Estimates, from a fitted model

Columns: ML-estimated linear expansion coefficient [10⁻⁶/K]; ML-estimated thermal conductivity [W/(m K)]; ML-estimated Debye temperature Θ_D [kelvins]; ML-estimated Young modulus [GPa]
Tl6Te10Pb | 22, 0.387, 121, 27
Eu0.75Ni0.25O0.96 | 14, 2.49, 342, 140
Si0.8Al0.2 (Fd-3m, No. 227) | 5.5, 15.0, 535, 130
Na4CoSn3W6O27 | 11, 2.69, 384, 130
NaCl0.25I0.75O3 | 37, 1.00, 272, 41
Rb0.98Na0.02AlSiO4 | 12, 2.33, 444, 80
KIF6 | 37, 0.72, 193, 22
Sb0.6In1.4S3 | 15, 1.00, 217, 44
Nd3SiO | 12, 9.8, 271, 100
Fe1.7Rh0.3N0.636C0.204 | 13, 7.2, 413, 220
BaAl2SiS6 | 11, 1.08, 310, 58
Te(WO4)2 | 10, 1.96, 285, 80
BaCa(SiO3)2 | 12, 2.00, 457, 110
ZrHf | 6.0, 24.1, 238, 120
Sc9Ga4AgO20 | 7.1, 4.89, 553, 180
Nd0.5Sm0.5VO4 | 4.8, 5.6, 392, 120
Li1.1Al1.9 | 22, 42.8, 503, 79
KRbMgF4 | 24, 2.05, 371, 61
Ti2AlC0.54N0.46 | 8, 31.4, 733, 290
Y1.5Pr0.5Pt2O7 | 7.3, 4.26, 419, 210
Ti0.9Hf0.1ZrF6.5 | 0.6, 2.87, 363, 80
Li3Fe2SbO6 | 15, 2.61, 529, 150
FeSeO4 | 12, 3.57, 369, 80
BaMg(SiO3)2 | 11, 2.54, 475, 120